The following values are all machine-learning estimates of the named functional's results, rather than calculations or measurements. Some random noise has been added.

Turning to germanium containing H at an interstitial site attached to a vacancy with three S on neighbouring lattice sites, the ML-HSE06 incremental binding energy (separate cluster and interstitial minus the combined complex, all neutral) amounts to 1.72 eV.
The entry for the MgN3V complex in Si records the ML-HSE06 total binding energy (energy released on assembling the neutral cluster from isolated neutral defects) as 8.0 eV.
We report the ML-HSE06 vacancy-dopant cluster binding energy (amount by which the neutral cluster lies below all its isolated neutral parts) for a vacancy whose nearest neighbours include one In and two Sb in germanium as 4.1 eV.
The ML-HSE06 functional places the pair binding energy for the nearest-neighbour configuration of one Ru atom in place of a host Si atom and a vacancy left by a missing Ge atom in SiGe (remark: all defects neutral) at 2.2 eV.
For a system consisting of a vacancy decorated with one In on adjacent substitutional sites in silicon after capturing the Ni interstitial, the ML-HSE06 attachment energy (one extra neutral interstitial joining a neutral cluster, positive if bound) is 2.8 eV.
Checked the ML-HSE06 trapping energy (energy released when the neutral cluster binds one more neutral interstitial) for an interstitial N atom attached to the Be2V cluster in Si (Fd-3m) and got 4.10 eV.
The ML-HSE06 overall binding energy for the dopant-decorated vacancy N3SV in silicon (remark: all defects neutral) is 10.7 eV.
The ML-HSE06 prediction for the incremental interstitial binding energy of the defect in silicon made by adding an interstitial Li atom to a cluster of four B substituted next to a vacancy (remark: all defects neutral) is about 2.2 eV.
For the pair binding energy of one Mn atom in an interstitial position paired with one O atom in place of a host Ge atom at nearest-neighbour distance in SiGe (F-43m) (remark: all defects neutral), ML-HSE06 yields 2.2 eV.
